Machine-learning estimates for real and hypothetical materials (not simulated directly).

Q: What does ML-r2SCAN give for PbTe2O6 (10-11) (P-31m)?
A: The IP is 6.42 eV.

Q: What does ML-r2SCAN give for Sc8PtCu2 (001) (C2/m)?
A: The E_vac − EF is 3.19 eV.

Task: estimate the ML-HSE06 result for RbNiPO4 (R-3).
Answer: estimated bandgap energy 5.40 eV

Q: What does ML-B3LYP give for Ba4YCuW2O12 (R-3m)?
A: The static k value is 35.3.

Task: estimate the ML-r2SCAN result for a neutral oxygen vacancy defect (Vac_O) in PdGaO2 (P63/mmc) (under oxygen-rich conditions).
Answer: formation energy E_f 4.01 eV

Q: What does ML-r2SCAN give for Ta2Cu3P3Se6S2 (R3m)?
A: The ε_inf is 8.7.

Q: What does ML-r2SCAN give for La4Al3O10 (001) (I4/mmm)?
A: The E_vac − EF is 2.48 eV.

Q: What does ML-r²SCAN+rVV10 give for Ca2Zr (331) (Fm-3m)?
A: The E_vac − EF is 2.97 eV.

Q: What does ML-r2SCAN give for MgVCo2CuNiSe8 (P1)?
A: The K0 is 61 GPa.

Q: What does ML-r2SCAN give for Ge4Sb (R-3m)?
A: The unscreened plasma frequency ωp from the r²SCAN functional is 3.62 eV.

Q: What does ML-r2SCAN give for the (0001) surface of Na4Ga3Ge3HO13 (P63mc)?
A: The specific surface energy is 0.76 J/m².

Q: What does ML-r²SCAN+rVV10 with HSE06 band edges give for P-421m BaTe3(001) on Fm-3m Tl2PtCl6(111)?
A: The valence band offset ΔEv (positive if lower in the substrate) is 1.14 eV.